Estimated by a model fitted to DFT

| compound | method | remark | work of separation [J m⁻²] |
|---|---|---|---|
| Pt(001)/MnP-structured NiSi(011) stack | ML-predicted r2SCAN+rVV10 | this method has passed no lab check, and failed one on pairs that react | 4.41 |
| Co(0001)/B-terminated aluminium diboride-structured ZrB₂(0001) stack | ML-predicted r2SCAN+rVV10 | this method has passed no lab check, and failed one on pairs that react | 5.27 |
| Sc(0001) on YSi(010) (CrB structure) | ML-predicted r2SCAN+rVV10 | this method has passed no lab check, and failed one on pairs that react | 2.05 |
| tetragonal CuGaSe₂(101)/orthorhombic TlI(010) | ML-predicted r2SCAN+rVV10 | - | 0.35 |
| cubic Al(100)/tetragonal AgAlTe₂(110) | ML-predicted r2SCAN+rVV10 | this method failed a lab check: work of separation | 0.61 |
| cubic V₃Sn(110)/hexagonal ZrTe(101̄1) | ML-predicted r2SCAN+rVV10 | - | 3.3 |
| orthorhombic SiSe₂(110)/cubic BaO(100) | ML-predicted r2SCAN+rVV10 | - | 0.26 |
| P63/mmc AlTi4N3(0001) on R-3 SbI3(0001) | ML-predicted r2SCAN+rVV10 | this method failed a lab check: work of separation | 1.81 |
| cubic LaZn(100)/tetragonal Ba₂ZrO₄(001) | ML-predicted r2SCAN+rVV10 | this method failed a lab check: work of separation | 1.24 |
| cubic Li₂S(110)/cubic TbNiSb(110) | ML-predicted r2SCAN+rVV10 | - | 0.8 |
| orthorhombic Ru₂Si(010)/trigonal SiO₂(101̄0) | ML-predicted r2SCAN+rVV10 | this method failed a lab check: work of separation | 2.41 |
| SiO₂(001) [I4̄2d]/trigonal GaAsO₄(011̄2) | ML-predicted r2SCAN+rVV10 | - | 2.21 |
| cubic Po(100)/tetragonal In(101) | ML-predicted r2SCAN+rVV10 | - | 0.74 |
| Fm-3m Pt(110) on Pm-3m SrTl(111) | ML-predicted r2SCAN+rVV10 | - | 3.25 |
| cubic NdPt₂(110)/orthorhombic CaTiO₃(001) | ML-predicted r2SCAN+rVV10 | this method failed a lab check: work of separation | 1.78 |
| tetragonal SnF₄(001)/tetragonal SnO(001) | ML-predicted r2SCAN+rVV10 | - | 0.39 |
| La(111)/V-terminated A15-structured V₃Si(001) stack | ML-predicted r2SCAN+rVV10 | this method has passed no lab check, and failed one on pairs that react | 2.85 |
| orthorhombic CoGe₂(201)/trigonal Ta₂C(0001) | ML-predicted r2SCAN+rVV10 | - | 4.52 |
| Ir(111)/TiSi-terminated Mn5Si3-structured Ti₅Si₃(0001) stack | ML-predicted r2SCAN+rVV10 | this method has passed no lab check, and failed one on pairs that react | 5.19 |
| TiSi₂(001) [Fddd]/tetragonal NbP(001) | ML-predicted r2SCAN+rVV10 | - | 4.22 |
| orthorhombic Y₃Ge₅(001)/tetragonal PrOCl(001) | ML-predicted r2SCAN+rVV10 | this method failed a lab check: work of separation | 0.49 |
| hexagonal Ho(0001)/tetragonal Sr₃SiO₅(101) | ML-predicted r2SCAN+rVV10 | this method failed a lab check: work of separation | 1.92 |
| P4/mmm SrNb4O6(001) on I4/mmm In(101) | ML-predicted r2SCAN+rVV10 | - | 0.92 |
| P63/mmc Zr(0001) on P4/mmm MnAl(001) | ML-predicted r2SCAN+rVV10 | - | 4.03 |